# Output of a DFT surrogate for possibly hypothetical materials

We ran ML-DFT (r2SCAN) on AlGaAs2 (110) contacted by V and found that its specific interfacial energy is 0.54 J/m^2. When GaNi2Pu(11-24) (space group P6_3/mmc, hexagonal) is calculated with an ML model of the study of adsorption in HSE06+D4 (starting from r²SCAN's structures), the S adsorption energy (HSE06+D4) is -2.78 eV.